Surrogate-model predictions

Fm-3m NaBr(110) on Pna21 BiInO3(100) by estimated r2SCAN+rVV10 → separation work 0.81 J/m2
P-43m Cu3NbSe4(110) on Fd-3m ZnGa2O4(110) by estimated r2SCAN+rVV10 → separation work 1.15 J/m2
P63/mmc Tm(0001) on Pnnm RuAs2(010) by estimated r2SCAN+rVV10 (remark: this method failed a lab check: work of separation) → separation work 3.48 J/m2
P63/mmc Cr2AlC(10-10) on F-43m CdS(110) by estimated r2SCAN+rVV10 (remark: this method failed a lab check: work of separation) → separation work 0.97 J/m2
I-42m V3S(110) on Pm-3n Mo3Ge(100) by estimated r2SCAN+rVV10 → separation work 3.78 J/m2
Ama2 Sr2SnS4(010) on Cmcm NaAlF4(010) by estimated r2SCAN+rVV10 → separation work 0.37 J/m2
Fm-3m Rb2Se(110) on F-43m ThNiSn(110) by estimated r2SCAN+rVV10 → separation work 0.94 J/m2
Pm-3m NiAl(110) on Pnnm InS(010) by estimated r2SCAN+rVV10 (remark: this method failed a lab check: work of separation) → separation work 1.61 J/m2
P63/m Nb3Te4(10-10) on R3m RbIO3(11-20) by estimated r2SCAN+rVV10 (remark: this method failed a lab check: work of separation) → separation work 1.45 J/m2
I-42m Ag2BaGeS4(100) on Pmn21 Cu2MgSiSe4(010) by estimated r2SCAN+rVV10 → separation work 0.44 J/m2
Pm-3m VTc(110) on I4/mcm Mo5Ge3(110) by estimated r2SCAN+rVV10 → separation work 4.86 J/m2
R-3c Ni3C(01-12) on Pnma NiSi(001) by estimated r2SCAN+rVV10 → separation work 4.18 J/m2